# Machine-learning estimates (not first-principles results)

compound & functional & remark & predicted band gap energy by the Tauc method [eV] \\
\hline
amorphous Al70P23Bi7 oxide & ML-r²SCAN with HSE06's shift & a learned potential made the glass; this method failed a lab check & 5.22 \\
melt-quenched amorphous (SnO2)0.87(Al2O3)0.13 & ML-r²SCAN with HSE06's shift & a learned potential made the glass; this method failed a lab check & 2.53 \\
melt-quenched amorphous Si14Sb37Se49 & ML-r²SCAN with HSE06's shift & a learned potential made the glass; this method failed a lab check & 1.00 \\
melt-quenched amorphous Ge6Si18Se76 & ML-r²SCAN with HSE06's shift & a learned potential made the glass; this method failed a lab check & 1.83 \\
amorphous Sn50In25Hf14Si11 oxide & ML-r²SCAN with HSE06's shift & a learned potential made the glass; this method failed a lab check & 2.88 \\
amorphous La59Zr41 oxynitride with 21% N & ML-r²SCAN with HSE06's shift & a learned potential made the glass; this method failed a lab check & 3.49 \\
amorphous Fe91Ti9 oxide & ML-r²SCAN with HSE06's shift & a learned potential made the glass; this method failed a lab check & 3.83 \\
amorphous Hf48Ta35Y17 oxide & ML-r²SCAN with HSE06's shift & a learned potential made the glass; this method failed a lab check & 4.95 \\
melt-quenched amorphous Al25Sb8Te67 & ML-r²SCAN with HSE06's shift & a learned potential made the glass; this method failed a lab check & 0.96 \\
melt-quenched amorphous (B2O3)0.326(SiO2)0.519(K2O)0.156 & ML-r²SCAN with HSE06's shift & a learned potential made the glass; this method failed a lab check & 6.97 \\
amorphous Ti74Zr12Ge7Al7 oxide & ML-r²SCAN with HSE06's shift & a learned potential made the glass; this method failed a lab check & 4.10 \\
melt-quenched amorphous (SiO2)0.729(TiO2)0.229(Nb2O5)0.042 & ML-r²SCAN with HSE06's shift & a learned potential made the glass; this method failed a lab check & 4.83 \\
melt-quenched amorphous Si0.96Zn0.04O0.501N0.973 & ML-r²SCAN with HSE06's shift & a learned potential made the glass; this method failed a lab check & 4.74 \\
melt-quenched amorphous Sn39Ge26Se27S8 & ML-r²SCAN with HSE06's shift & a learned potential made the glass; this method failed a lab check & 0.34 \\
amorphous Al55Zn38Zr7 oxide & ML-r²SCAN with HSE06's shift & a learned potential made the glass; this method failed a lab check & 4.26 \\
amorphous Al77Zr11Pd6Ge6 oxide & ML-r²SCAN with HSE06's shift & a learned potential made the glass; this method failed a lab check & 4.64 \\
amorphous Si63Al37 oxynitride with 45% N & ML-r²SCAN with HSE06's shift & a learned potential made the glass; this method failed a lab check & 5.22 \\
amorphous Ti41B35Fe24 oxide & ML-r²SCAN with HSE06's shift & a learned potential made the glass; this method failed a lab check & 4.07 \\
melt-quenched amorphous (HfO2)0.358(Al2O3)0.179(TiO2)0.318(Nb2O5)0.146 & ML-r²SCAN with HSE06's shift & a learned potential made the glass; this method failed a lab check & 4.26 \\
melt-quenched amorphous Nb31Ge25Se44 & ML-r²SCAN with HSE06's shift & a learned potential made the glass; this method failed a lab check & 1.76 \\
melt-quenched amorphous (Al2O3)0.515(SrO)0.394(GeO2)0.091 & ML-r²SCAN with HSE06's shift & a learned potential made the glass; this method failed a lab check & 5.15 \\
amorphous P44Ge7Se49 & ML-r²SCAN with HSE06's shift & a learned potential made the glass; this method failed a lab check & 1.60 \\
melt-quenched amorphous (SiO2)0.765(La2O3)0.235 & ML-r²SCAN with HSE06's shift & a learned potential made the glass; this method failed a lab check & 6.47 \\
melt-quenched amorphous (Nb2O5)0.351(HfO2)0.649 & ML-r²SCAN with HSE06's shift & a learned potential made the glass; this method failed a lab check & 4.29 \\